Properties predicted by machine learning for possibly hypothetical materials (not calculations):

[ML-r2SCAN] AgY₂P₃Se₁₆N₂ (C2/m): hole density of states mass = 3.40 m_e
[ML-r²SCAN+rVV10] BaAu2AsS4 (I222): hole density of states mass = 1.77 m_e
[ML-r²SCAN+rVV10] GaPO₄ (I4̄): hole density of states mass = 15.6 m_e
[ML-r²SCAN+rVV10] Ag₃K₂RbAs₂ (P4₂/mmc): hole density of states mass = 1.90 m_e
[ML-r2SCAN] ordered Rb₁.₅Na₀.₅SeO₃ (P3̄m1): hole density of states mass = 10.6 m_e
[ML-r2SCAN] KHTeO₄ (P2₁2₁2₁): hole density of states mass = 15.3 m_e
[ML-r²SCAN+rVV10] PdRb₂I₄Cl₂ (P2₁2₁2₁): hole density of states mass = 2.02 m_e
[ML-r²SCAN+rVV10] ordered Cs₀.₅K₀.₅HBr₂ (I222): hole density of states mass = 5.7 m_e